* rock-salt MgO (100)/cubic K₂Pt (111) heterojunction: ML-r2SCAN+rVV10 with HSE06 band edges Ev(film) - Ev(substrate) -2.2 eV
* cubic BaSe (100)/hexagonal LiO (10-12) heterojunction, lattice match 3: ML-r2SCAN+rVV10 with HSE06 band edges Ev(film) - Ev(substrate) 1.5 eV